These calculated values have been blurred a little, so none is exact.

If approximate HSE is used for Mn substituting for Al, Ga or In at the In0.5Al0.5As/In0.5Ga0.5As(001) interface (1.44×10¹⁴ cm⁻²), the resulting segregation energy from bulk In0.5Ga0.5As is 0.02 eV.
With approximate r²SCAN, the segregation energy from bulk Si0.5Ge0.5 for S_Ge or S_Si at the Si0.5Ge0.5/Si(001) interface (1.69×10¹⁴ cm⁻²) (remark: the alloy is an ordered stand-in) is about -0.05 eV.
Entry for substitutional C on Ge or Si sites at the Ge/Si0.25Ge0.75(001) interface (1.59×10¹⁴ cm⁻²) (remark: the alloy is an ordered stand-in): approximate r²SCAN segregation energy from bulk Ge = about -0.1 eV.
Based on approximate r²SCAN, the segregation energy from bulk Si for substitutional Bi on the Si site at the GaP/Si(001) interface (0.84×10¹⁴ cm⁻²) is estimated at 0.0 eV.
What does approximate r²SCAN give for the segregation energy from bulk Si0.5Ge0.5 of O in an interfacial interstitial site of the Si0.5Ge0.5/Ge(001) heterostructure (0.78×10¹⁴ cm⁻²) (remark: the alloy is an ordered stand-in)? 0.01 eV.
The approximate HSE segregation energy from bulk Si for In in place of Ge or Si at the interface of Ge on Si(001) (1.69×10¹⁴ per cm²) is about -0.6 eV.
The segregation energy from bulk Ge that approximate HSE assigns to Pb in place of Ge at the interface of GaAs on Ge(110) (1.46×10¹⁴ per cm²) is about -0.06 eV.
The entry for Cl_i at the In0.5Al0.5As/In0.5Ga0.5As(001) heterointerface (1.44×10¹⁴ cm⁻²) records the approximate r²SCAN segregation energy from bulk In0.5Al0.5As as about -0.1 eV.
Here the segregation energy from bulk Si for S in place of Si at the interface of GaP on Si(001) (0.84×10¹⁴ per cm²) is given by approximate r²SCAN as -0.30 eV.
Estimated segregation energy from bulk Si for interstitial Cl at the Si/Si0.75Ge0.25(001) interface (1.66×10¹⁴ cm⁻²) (remark: the alloy is an ordered stand-in) (approximate HSE): -0.10 eV.
Going by approximate r²SCAN, the segregation energy from bulk Si0.75Ge0.25 for Sb_Ge or Sb_Si at the Si0.75Ge0.25/Si(110) interface (0.6×10¹⁴ cm⁻²) (remark: the alloy is an ordered stand-in) should be about 0.0 eV.
At the approximate r²SCAN level, the segregation energy from bulk Si for Cl in an interfacial interstitial site of the Si0.5Ge0.5/Si(110) heterostructure (0.6×10¹⁴ cm⁻²) (remark: the alloy is an ordered stand-in) is -0.31 eV.
As for substitutional S on the Ge site at the GaAs/Ge(110) interface (1.46×10¹⁴ cm⁻²) (remark: another sort of site lies lower), the segregation energy from bulk Ge with approximate HSE comes out at -0.5 eV.
The approximate r²SCAN number for the segregation energy from bulk InP of B replacing Ga or In at the interface of In0.5Ga0.5As grown on InP(001) (1.43×10¹⁴ cm⁻²) is about -0.1 eV.
